Task: estimate the ML-r2SCAN and r2SCAN+rVV10 result for ordered Ba0.5Sr1.5Zn4PN3 (space group Pmm2).
Answer: static relative permittivity 21.2

Task: estimate the ML-r2SCAN result for the Ir(B) alloy at 450 K.
Answer: Gibbs energy of GB segregation -1.70 eV

Q: What does ML-r2SCAN give for CaGd2O4 (space group Pm) (temp. 300 K)?
A: The monoisotopic lattice thermal conductivity is 2.54 W/m·K.

Task: estimate the ML-r2SCAN+rVV10 with HSE06 band edges result for the ZrS3 (001)/BaTe3 (101) heterojunction.
Answer: valence-band offset (film minus the substrate) -1.37 eV

Q: What does ML-r2SCAN give for the MgPd2Sb(105) surface (space group I4/mmm)?
A: The workfunction is 4.26 eV.

Task: estimate the ML-r2SCAN+rVV10 with HSE06 band edges result for monolayer MoSSe (Se side down) on Nb(100) (remark: this method failed a lab check).
Answer: n-type SBH 0.82 eV

Q: What does ML-HSE06 give for RaMg5O6 (space group C2/m)?
A: The predicted band gap Eg is 4.37 eV.

Q: What does ML-r2SCAN give for the ordered Ba0.75Ca0.25F2(112) surface (space group I4/mmm) (from the bulk band edges)?
A: The valence band maximum below the vacuum level is 7.85 eV.